Estimates, from a fitted model

Columns: ML-estimated work function Φ [eV]; ML-estimated highest phonon frequency [cm⁻¹]
Cd2H18C3I7N9: 4.9 3216
ZnCd2Mo2Se7: 5.1 324
Zn1.53Sn0.47N2: 4.7 694
Ni0.61Fe0.39O (P63mc, no. 186): 4.9 498
AlO: 4.5 710
Nb2SnTe4: 4.5 255
V0.99Pt0.01: 4.3 261
W3B4 (Immm, no. 71): 4.8 765
Mn0.99Fe0.01: 4.1 305
In0.6Mg0.4 (I4/mmm, no. 139): 3.9 197
Sr0.1Ag1.9Se: 4.9 195
La0.58Hf0.42Ge6: 4.4 271
VNi3Mo3: 4.7 334
Ta3Al: 4.2 332
GdAl1.71Si0.29: 3.6 384
Sn7MgK18Se23: 4.2 279